Machine-learning estimates, not calculations

When D0a TaNi3 (001) on a hexagonal Ti (0001) substrate is calculated with estimated r²SCAN+rVV10, the W_sep is 5.09 J/m².

We ran estimated r²SCAN+rVV10 on cubic Ca (111) on a hexagonal WSe2 (0001) substrate (remark: this method failed a lab check: work of separation) and found that its W_sep is 1.01 J/m².

We ran estimated r²SCAN+rVV10 on rhombohedral PdCoO2 (0001) on a rhombohedral RbPrSe2 (10-14) substrate (remark: this method failed a lab check: work of separation) and found that its W_sep is 1.91 J/m².

We ran estimated r²SCAN+rVV10 on tetragonal PrOI (001) on a rhombohedral RbDyS2 (0001) substrate and found that its W_sep is 0.14 J/m².

We ran estimated r²SCAN+rVV10 on fcc Cu (111) on a cubic ScNiBi (110) substrate (remark: this method failed a lab check: work of separation) and found that its W_sep is 2.33 J/m².

When Pnma PtGe(011) on R-3m NaYS2(0001) is calculated with estimated r²SCAN+rVV10 (remark: this method failed a lab check: work of separation), the W_sep is 0.48 J/m².

We ran estimated r²SCAN+rVV10 on B2 TiRe (100) on a cubic YbHg (110) substrate and found that its W_sep is 3.04 J/m².

When P4132 Nb3Al2C(110) on R-3m LiPb(01-12) is calculated with estimated r²SCAN+rVV10, the W_sep is 1.75 J/m².

We ran estimated r²SCAN+rVV10 on I4/mmm La2BiO2(101) on Pm-3m PrHg(110) and found that its W_sep is 1.51 J/m².

When cubic HfB12 (100) on a cubic LaZn (100) substrate is calculated with estimated r²SCAN+rVV10, the W_sep is 3.75 J/m².

We ran estimated r²SCAN+rVV10 on tetragonal Ti3Ge (101) on a trigonal GeO2 (10-10) substrate (remark: this method failed a lab check: work of separation) and found that its W_sep is 3.61 J/m².

When tetragonal Nb5Si3 (100) on a cubic HfB12 (100) substrate is calculated with estimated r²SCAN+rVV10, the W_sep is 4.96 J/m².